1. Zr [I4/mmm, tetragonal], Ir as a dilute alloying solute: ML-r²SCAN heat of solution with respect to the pure elemental solute -1.0 eV